In0.375Al0.4375Ga0.1875As/In0.625Ga0.375As on InP(001)
functional: ML-HSE06 + spin-orbit coupling
remark: this method failed a lab check
conduction-band offset (In0.625Ga0.375As minus In0.375Al0.4375Ga0.1875As): -0.53 eV